1. orthorhombic BaI$_2$ (100) covered by tetragonal AgAuF$_4$ (112): ML-r2SCAN+rVV10 (remark: this method failed a lab check) work of separation 0.9 J/m²
2. amorphous Ga$_2$O$_3$ on top of 4H-SiC: ML-r2SCAN with hybrid band edges (remark: a learned potential made the glass; this method failed a lab check) electron barrier -1.1 eV
3. BeTe (001)/Ti$_2$In$_5$ interface: ML-r2SCAN with HSE06 band edges (remark: this method failed a lab check) electron barrier 1.7 eV
4. VB2O4 in C2/c: ML-r2SCAN+U shear modulus 136 GPa
5. Li$_{20}$Mg$_9$In$_6$ in Pmmm: ML-DFT-LDA predicted band gap 0.0 eV
6. V$_2$Zn$_4$Se$_5$S$_3$ in Pm: ML-r2SCAN meta-GGA bulk modulus 46 GPa
7. V$_2$MoO$_7$ in P2: ML-r2SCAN meta-GGA predicted band gap 0.0 eV
8. ordered Hf$_{0.25}$Ti$_{0.75}$O$_2$ in I-42d, (110) surface plane: ML-r2SCAN+rVV10 ionization potential 7.5 eV
9. Ru (0001) bonded to BN (110) (zinc blende structure): ML-r2SCAN+rVV10 with HSE06 band edges electron barrier 3.2 eV
10. Bi$_4$Sb$_2$O$_{11}$ in P-1, (101) surface plane, from the bulk band edges: ML-HSE06 hybrid DFT ionization potential 6.3 eV
11. In(101) on LiCl(110) (rock salt structure): ML-r2SCAN+rVV10 (remark: this method failed a lab check) work of separation 0.3 J/m²
12. Ga$_2$TlAs$_3$ in Cm: ML-r2SCAN+rVV10 formation energy -0.2 eV/atom